Machine-learning estimates, not calculations

## HfO2 (space group P21/c), Ru interstitial carrying total charge +1, monoclinic
estimated HSE06 results
diffusion barrier: 3.14 eV